Estimates for ideal, clean interfaces

With ML-estimated r2SCAN+rVV10, we obtain for cubic SrHg(110) on a cubic BaF2(111) substrate (remark: this method failed a lab check: work of separation) a work of separation of 0.59 J/m².
With ML-estimated r2SCAN+rVV10, we obtain for P42/mnm RuO2(100) on P63mc PbI2(0001) (remark: this method failed a lab check: work of separation) a work of separation of 0.26 J/m².
Calculations on a film of Ga(010) on NaF(110) (rock salt type) with ML-estimated r2SCAN+rVV10 (remark: this method failed a lab check: a work of adhesion's change between two substrates) yield a work of separation of 0.35 J/m².
Calculations on marcasite-type CuSe2(001) on a tetragonal Ag2BaGeS4(110) substrate with ML-estimated r2SCAN+rVV10 (remark: this method failed a lab check: work of separation) yield a work of separation of 0.64 J/m².
Calculations on hexagonal LiO(0001) on a sulvanite-type Cu3VSe4(110) substrate with ML-estimated r2SCAN+rVV10 yield a work of separation of 0.76 J/m².
With ML-estimated r2SCAN+rVV10, we obtain for orthorhombic YGe3(010) on an orthorhombic Pd2B(010) substrate a work of separation of 2.92 J/m².
With ML-estimated r2SCAN+rVV10, we obtain for tetragonal MoSi2(101) on an orthorhombic PtSi(100) substrate a work of separation of 3.18 J/m².
With ML-estimated r2SCAN+rVV10, we obtain for Pm-3n V3Sn(100) on Fd-3m ScNi2(100) a work of separation of 4.8 J/m².
With ML-estimated r2SCAN+rVV10, we obtain for orthorhombic PtGe(001) on an orthorhombic MgTe2O5(010) substrate (remark: this method failed a lab check: work of separation) a work of separation of 0.82 J/m².
With ML-estimated r2SCAN+rVV10, we obtain for Pnma TiB(001) on Imma Zn2SnO4(001) [spinel (100)] (remark: this method failed a lab check: work of separation) a work of separation of 3.24 J/m².
With ML-estimated r2SCAN+rVV10, we obtain for rock-salt NaI(110) on an orthorhombic Cs2P3(111) substrate a work of separation of 0.34 J/m².
Calculations on cubic BaNbO3(111) on a cubic FeCo(110) substrate with ML-estimated r2SCAN+rVV10 yield a work of separation of 3.24 J/m².